Values estimated by a neural network for possibly hypothetical materials:

the In<sub>0.5</sub>Ga<sub>0.5</sub>As<sub>0.5</sub>Sb<sub>0.5</sub>/InAs heterojunction on a (001) InP<sub>0.25</sub>Sb<sub>0.75</sub> substrate was studied in ML-HSE06+SOC (remark: this method failed a lab check), where its ΔE<sub>v</sub> (In<sub>0.5</sub>Ga<sub>0.5</sub>As<sub>0.5</sub>Sb<sub>0.5</sub> relative to InAs) equals 0.3 eV.
the Hg<sub>0.375</sub>Cd<sub>0.1875</sub>Mg<sub>0.4375</sub>Se/GaAs heterojunction on a (001) Si substrate was studied in ML-HSE06+SOC (remark: this method failed a lab check), where its ΔE<sub>v</sub> (Hg<sub>0.375</sub>Cd<sub>0.1875</sub>Mg<sub>0.4375</sub>Se relative to GaAs) equals -0.7 eV.
Within ML-HSE06+SOC, the In<sub>0.3125</sub>Ga<sub>0.6875</sub>As<sub>0.3125</sub>Sb<sub>0.6875</sub>/AlAs<sub>0.4375</sub>P<sub>0.5625</sub> heterojunction on a (001) InP substrate (remark: this method failed a lab check) is found to have a ΔE<sub>v</sub> (In<sub>0.3125</sub>Ga<sub>0.6875</sub>As<sub>0.3125</sub>Sb<sub>0.6875</sub> relative to AlAs<sub>0.4375</sub>P<sub>0.5625</sub>) of 1.2 eV.
Within ML-HSE06+SOC, Si0.03125Ge0.96875/AlAs on GaAs(110) (remark: this method failed a lab check) is found to have a ΔE<sub>v</sub> (Si<sub>0.03125</sub>Ge<sub>0.96875</sub> relative to AlAs) of 1.3 eV.
Within ML-HSE06+SOC, the Ge<sub>0.875</sub>Sn<sub>0.125</sub>/Si<sub>0.0625</sub>Ge<sub>0.9375</sub> heterojunction on a (001) In<sub>0.9625</sub>Ga<sub>0.0375</sub>P substrate (remark: this method failed a lab check) is found to have a ΔE<sub>v</sub> (Ge<sub>0.875</sub>Sn<sub>0.125</sub> relative to Si<sub>0.0625</sub>Ge<sub>0.9375</sub>) of 0.0 eV.
the Al<sub>0.625</sub>Ga<sub>0.375</sub>N/In<sub>0.1875</sub>Al<sub>0.1875</sub>Ga<sub>0.625</sub>N heterojunction on a (0001) GaN substrate was studied in ML-HSE06+SOC (remark: this method failed a lab check), where its ΔE<sub>v</sub> (Al<sub>0.625</sub>Ga<sub>0.375</sub>N relative to In<sub>0.1875</sub>Al<sub>0.1875</sub>Ga<sub>0.625</sub>N) equals -0.5 eV.
the In<sub>0.25</sub>Ga<sub>0.75</sub>As<sub>0.6875</sub>Sb<sub>0.3125</sub>/InP heterojunction on a (110) InP substrate was studied in ML-HSE06+SOC (remark: this method failed a lab check), where its ΔE<sub>v</sub> (In<sub>0.25</sub>Ga<sub>0.75</sub>As<sub>0.6875</sub>Sb<sub>0.3125</sub> relative to InP) equals 0.8 eV.
the Si<sub>0.6875</sub>Ge<sub>0.3125</sub>/Si<sub>0.46875</sub>Ge<sub>0.46875</sub>Sn<sub>0.0625</sub> heterojunction on a (110) Si substrate was studied in ML-HSE06+SOC (remark: this method failed a lab check), where its ΔE<sub>v</sub> (Si<sub>0.6875</sub>Ge<sub>0.3125</sub> relative to Si<sub>0.46875</sub>Ge<sub>0.46875</sub>Sn<sub>0.0625</sub>) equals -0.4 eV.
Ge/In0.1875Al0.3125Ga0.5P on Ge(110) was studied in ML-HSE06+SOC (remark: this method failed a lab check), where its ΔE<sub>v</sub> (Ge relative to In<sub>0.1875</sub>Al<sub>0.3125</sub>Ga<sub>0.5</sub>P) equals 1.2 eV.
the Al<sub>0.8125</sub>Ga<sub>0.1875</sub>As<sub>0.8125</sub>Sb<sub>0.1875</sub>/ZnS<sub>0.5</sub>Se<sub>0.5</sub> heterojunction on a (001) GaAs substrate was studied in ML-HSE06+SOC (remark: this method failed a lab check), where its ΔE<sub>v</sub> (Al<sub>0.8125</sub>Ga<sub>0.1875</sub>As<sub>0.8125</sub>Sb<sub>0.1875</sub> relative to ZnS<sub>0.5</sub>Se<sub>0.5</sub>) equals 1.1 eV.
Si0.125Ge0.875/Al0.625Ga0.375As on Si0.25Ge0.75(110) was studied in ML-HSE06+SOC (remark: this method failed a lab check), where its ΔE<sub>v</sub> (Si<sub>0.125</sub>Ge<sub>0.875</sub> relative to Al<sub>0.625</sub>Ga<sub>0.375</sub>As) equals 0.9 eV.
the AlP/Ge heterojunction on a (001) GaAs substrate was studied in ML-HSE06+SOC (remark: this method failed a lab check), where its ΔE<sub>v</sub> (AlP relative to Ge) equals -1.5 eV.
the AlAs<sub>0.8125</sub>P<sub>0.1875</sub>/Cd<sub>0.0625</sub>Mg<sub>0.9375</sub>S<sub>0.6875</sub>Se<sub>0.3125</sub> heterojunction on a (110) Ge substrate was studied in ML-HSE06+SOC (remark: this method failed a lab check), where its ΔE<sub>v</sub> (AlAs<sub>0.8125</sub>P<sub>0.1875</sub> relative to Cd<sub>0.0625</sub>Mg<sub>0.9375</sub>S<sub>0.6875</sub>Se<sub>0.3125</sub>) equals 1.8 eV.
Within ML-HSE06+SOC, In0.625Ga0.375As/In0.1875Ga0.8125Sb on InP(001) (remark: this method failed a lab check) is found to have a ΔE<sub>v</sub> (In<sub>0.625</sub>Ga<sub>0.375</sub>As relative to In<sub>0.1875</sub>Ga<sub>0.8125</sub>Sb) of -0.9 eV.
Si0.21875Ge0.78125/Si0.40625Ge0.59375 on InP(001) was studied in ML-HSE06+SOC (remark: this method failed a lab check), where its ΔE<sub>v</sub> (Si<sub>0.21875</sub>Ge<sub>0.78125</sub> relative to Si<sub>0.40625</sub>Ge<sub>0.59375</sub>) equals 0.1 eV.
Within ML-HSE06+SOC, ZnSe0.5Te0.5/Zn0.75Mg0.25Se on Zn0.75Cd0.25Se(001) (remark: this method failed a lab check) is found to have a ΔE<sub>v</sub> (ZnSe<sub>0.5</sub>Te<sub>0.5</sub> relative to Zn<sub>0.75</sub>Mg<sub>0.25</sub>Se) of 0.9 eV.
GaAs0.5625Sb0.4375/In0.875Al0.125P on GaAs(001) was studied in ML-HSE06+SOC (remark: this method failed a lab check), where its ΔE<sub>v</sub> (GaAs<sub>0.5625</sub>Sb<sub>0.4375</sub> relative to In<sub>0.875</sub>Al<sub>0.125</sub>P) equals 1.0 eV.
Within ML-HSE06+SOC, the In<sub>0.125</sub>Al<sub>0.875</sub>As/In<sub>0.1875</sub>Al<sub>0.75</sub>Ga<sub>0.0625</sub>As<sub>0.6875</sub>Sb<sub>0.3125</sub> heterojunction on a (110) GaAs substrate (remark: this method failed a lab check) is found to have a ΔE<sub>v</sub> (In<sub>0.125</sub>Al<sub>0.875</sub>As relative to In<sub>0.1875</sub>Al<sub>0.75</sub>Ga<sub>0.0625</sub>As<sub>0.6875</sub>Sb<sub>0.3125</sub>) of -0.7 eV.
Within ML-HSE06+SOC, GaAs0.375P0.625/Al0.1875Ga0.8125As on InP(001) (remark: this method failed a lab check) is found to have a ΔE<sub>v</sub> (GaAs<sub>0.375</sub>P<sub>0.625</sub> relative to Al<sub>0.1875</sub>Ga<sub>0.8125</sub>As) of 0.0 eV.
Within ML-HSE06+SOC, the ZnS<sub>0.875</sub>Te<sub>0.125</sub>/Hg<sub>0.125</sub>Zn<sub>0.875</sub>S heterojunction on a (001) Zn<sub>0.5625</sub>Mg<sub>0.4375</sub>S<sub>0.625</sub>Se<sub>0.375</sub> substrate (remark: this method failed a lab check) is found to have a ΔE<sub>v</sub> (ZnS<sub>0.875</sub>Te<sub>0.125</sub> relative to Hg<sub>0.125</sub>Zn<sub>0.875</sub>S) of 0.4 eV.
Within ML-HSE06+SOC, the MgS/Hg<sub>0.5625</sub>Zn<sub>0.4375</sub>S heterojunction on a (001) ZnSe substrate (remark: this method failed a lab check) is found to have a ΔE<sub>v</sub> (MgS relative to Hg<sub>0.5625</sub>Zn<sub>0.4375</sub>S) of -1.3 eV.
Within ML-HSE06+SOC, the GaAs/Si<sub>0.6875</sub>Ge<sub>0.1875</sub>Sn<sub>0.125</sub> heterojunction on a (001) Si<sub>0.75</sub>Ge<sub>0.25</sub> substrate (remark: this method failed a lab check) is found to have a ΔE<sub>v</sub> (GaAs relative to Si<sub>0.6875</sub>Ge<sub>0.1875</sub>Sn<sub>0.125</sub>) of -0.2 eV.
InAs0.3125P0.6875/InAs0.875Sb0.125 on InAs0.6875Sb0.3125(001) was studied in ML-HSE06+SOC (remark: this method failed a lab check), where its ΔE<sub>v</sub> (InAs<sub>0.3125</sub>P<sub>0.6875</sub> relative to InAs<sub>0.875</sub>Sb<sub>0.125</sub>) equals -0.2 eV.
Within ML-HSE06+SOC, In0.75Ga0.25Sb/InP on GaSb(001) (remark: this method failed a lab check) is found to have a ΔE<sub>v</sub> (In<sub>0.75</sub>Ga<sub>0.25</sub>Sb relative to InP) of 1.0 eV.
the In<sub>0.8125</sub>Ga<sub>0.1875</sub>As<sub>0.6875</sub>P<sub>0.3125</sub>/In<sub>0.1875</sub>Al<sub>0.625</sub>Ga<sub>0.1875</sub>As<sub>0.6875</sub>Sb<sub>0.3125</sub> heterojunction on a (001) InP substrate was studied in ML-HSE06+SOC (remark: this method failed a lab check), where its ΔE<sub>v</sub> (In<sub>0.8125</sub>Ga<sub>0.1875</sub>As<sub>0.6875</sub>P<sub>0.3125</sub> relative to In<sub>0.1875</sub>Al<sub>0.625</sub>Ga<sub>0.1875</sub>As<sub>0.6875</sub>Sb<sub>0.3125</sub>) equals -0.1 eV.
In0.5Al0.0625Ga0.4375As/Al0.625Ga0.375As0.4375Sb0.5625 on Zn0.5Mg0.5Se(110) was studied in ML-HSE06+SOC (remark: this method failed a lab check), where its ΔE<sub>v</sub> (In<sub>0.5</sub>Al<sub>0.0625</sub>Ga<sub>0.4375</sub>As relative to Al<sub>0.625</sub>Ga<sub>0.375</sub>As<sub>0.4375</sub>Sb<sub>0.5625</sub>) equals -0.3 eV.
the MgSe<sub>0.25</sub>Te<sub>0.75</sub>/CdS<sub>0.25</sub>Te<sub>0.75</sub> heterojunction on a (110) InP substrate was studied in ML-HSE06+SOC (remark: this method failed a lab check), where its ΔE<sub>v</sub> (MgSe<sub>0.25</sub>Te<sub>0.75</sub> relative to CdS<sub>0.25</sub>Te<sub>0.75</sub>) equals -0.6 eV.
the MgSe<sub>0.75</sub>Te<sub>0.25</sub>/InP heterojunction on a (110) InP substrate was studied in ML-HSE06+SOC (remark: this method failed a lab check), where its ΔE<sub>v</sub> (MgSe<sub>0.75</sub>Te<sub>0.25</sub> relative to InP) equals -0.7 eV.
the Al<sub>0.1875</sub>Ga<sub>0.8125</sub>As<sub>0.125</sub>Sb<sub>0.875</sub>/Hg<sub>0.3125</sub>Cd<sub>0.6875</sub>Se heterojunction on a (110) GaSb substrate was studied in ML-HSE06+SOC (remark: this method failed a lab check), where its ΔE<sub>v</sub> (Al<sub>0.1875</sub>Ga<sub>0.8125</sub>As<sub>0.125</sub>Sb<sub>0.875</sub> relative to Hg<sub>0.3125</sub>Cd<sub>0.6875</sub>Se) equals 1.1 eV.
Within ML-HSE06+SOC, the InP/Hg<sub>0.125</sub>Zn<sub>0.1875</sub>Mg<sub>0.6875</sub>Se heterojunction on a (001) GaSb substrate (remark: this method failed a lab check) is found to have a ΔE<sub>v</sub> (InP relative to Hg<sub>0.125</sub>Zn<sub>0.1875</sub>Mg<sub>0.6875</sub>Se) of 0.8 eV.
the GaAs<sub>0.75</sub>P<sub>0.1875</sub>Sb<sub>0.0625</sub>/Ge heterojunction on a (001) Si substrate was studied in ML-HSE06+SOC (remark: this method failed a lab check), where its ΔE<sub>v</sub> (GaAs<sub>0.75</sub>P<sub>0.1875</sub>Sb<sub>0.0625</sub> relative to Ge) equals -0.5 eV.
In0.0625Al0.9375As0.25Sb0.75/In0.875Ga0.125P on GaSb(001) was studied in ML-HSE06+SOC (remark: this method failed a lab check), where its ΔE<sub>v</sub> (In<sub>0.0625</sub>Al<sub>0.9375</sub>As<sub>0.25</sub>Sb<sub>0.75</sub> relative to In<sub>0.875</sub>Ga<sub>0.125</sub>P) equals 0.3 eV.